1. amorphous gallium-germanium-selenium-sulfur (8 at.% Ga, 36 at.% Ge, 44 at.% Se and 12 at.% S): an ML model of a learned potential mass density 4.39 g/cm^3